rhombohedral C2 Mn3 [R-3c, no. 167] / ML-DFT (r2SCAN) / estimated band gap: 0.00 eV
triclinic C6H11O5S [P1, no. 1] / ML-r2SCAN+rVV10 / estimated band gap: 4.90 eV
monoclinic Bi5 Fr1 S8 [C2/m, no. 12] / ML-r2SCAN+rVV10 / estimated band gap: 1.36 eV
monoclinic Cl7 O1 Tl3 [Cm, no. 8] / ML-r2SCAN+rVV10 / estimated band gap: 1.51 eV